Surrogate-model predictions

Crystal & System & Functional & Binding energy of the complex (energy cost of separating the pair) for E$_{F}$ at midgap [eV] \\
\hline
zinc blende CdTe & $\mathrm{Na_{i}}$–$\mathrm{Ca_{Cd}}$ & surrogate HSE06 hybrid DFT & 0.09 \\